Rough figures, taken from calculations and perturbed at random

According to approximate HSE06, a N vacancy beside a Ge atom occupying a Si site in β-Si3N4 has an energy of the -1/-2 transition above the valence band top of 4.37 eV. According to approximate HSE06, the B_Si-C_O complex in quartz (SiO2) (space group P3221) has a position of the 0/-1 level above the VBM of 5.59 eV. At the approximate HSE06 level, Zn on the Ga sublattice with substitutional Be on the Ga site as its nearest neighbour in β-Ga2O3 (remark: the host may rearrange around Be_Ga–Zn_Ga(+2); the host may rearrange around Be_Ga–Zn_Ga(+1)) shows a position of the +2/+1 level above the VBM of 0.78 eV. At the approximate HSE06 level, the Y-on-Zr substitution next to the La_Hf substitutional defect in HfZrO4 (space group Pc) (an ordered alloy) shows a ε(0/-2) − E_V of 1.45 eV. At the approximate HSE06 level, substitutional Sc on the Zr site paired with one C atom in place of a host O atom at nearest-neighbour distance in monoclinic ZrO2 (remark: C_O–Sc_Zr(+3) has rearranged away from the named sites) shows a transition level above valence band (+5/+3) of 2.76 eV. According to approximate HSE06, N substituting for O beside Ca at an Y site in cubic Y2O3 (space group Ia-3) has a transition level above valence band (+1/-1) of 2.13 eV. At the approximate HSE06 level, a complex of the Al vacancy and one La atom in place of a host Al atom at nearest-neighbour separation in α-Al2O3 (remark: La_Al–v_Al(0) can rearrange into a lower defect; the host may rearrange around La_Al–v_Al(0); La_Al–v_Al can rearrange into a lower defect) shows a E(0/-1) − E_VBM of 2.19 eV. According to approximate HSE06, a nearest-neighbor pair of a C_O substitution and C replacing an O atom in monoclinic HfO2 (remark: a level of C_O–C_O may be missing) has a 0/-1 level, VBM-referenced of 4.59 eV. At the approximate HSE06 level, the N_O-N_O complex in MgO (space group Fm-3m) shows an energy of the +3/+2 transition above the valence band top of 0.89 eV. According to approximate HSE06, In on Ga's site next to interstitial Ga in wurtzite GaN has a ε(+3/+1) − E_V of 2.07 eV. According to approximate HSE06, a vacant Zn site beside N on the O site in crystalline InGaZnO4, with Ga and Zn ordered in rows (remark: N_O–v_Zn(+2) can rearrange into a lower defect; the host may rearrange around N_O–v_Zn(+2); the host may rearrange around N_O–v_Zn(+1); N_O–v_Zn can rearrange into a lower defect) has a (+2/+1) level measured from the valence band maximum of 1.91 eV. According to approximate HSE06, Au at a Si site in diamond cubic Si (remark: at or just beyond a band edge in HSE06) has an energy of the -1/-2 transition above the valence band top of 0.98 eV. According to approximate HSE06, As substituting for C with Sn substituting for C as its nearest neighbour in diamond (remark: As_C–Sn_C(+1) may not be converged; As_C–Sn_C(0) may not be converged) has a ε(+1/0) above the valence band maximum of 4.32 eV. At the approximate HSE06 level, an interstitial H atom immediately neighbouring the Sb_Ge substitutional defect in rutile GeO2 (remark: at or just beyond a band edge in HSE06) shows a transition level above valence band (+2/0) of 3.76 eV. According to approximate HSE06, the nearest-neighbour pair of an empty O lattice site and a single Hf vacancy in zircon-type HfSiO4 (remark: v_Hf–v_O(-4) may not be converged) has an energy of the -3/-4 transition above the valence band top of 4.71 eV. At the approximate HSE06 level, carbon at a boron site beside aluminum replacing a boron atom in h-BN shows a (+1/0) level measured from the valence band maximum of 3.95 eV. At the approximate HSE06 level, the As_Ga-V_Ga pair in ZB GaAs (remark: As_Ga–v_Ga can rearrange into a lower defect) shows a 0/-1 charge-state transition energy above the VBM of 0.93 eV. According to approximate HSE06, a vacant Si site in 4H-SiC (space group P63mc) (remark: v_Si can rearrange into a lower defect) has a (-2/-3) level measured from the valence band maximum of 2.59 eV.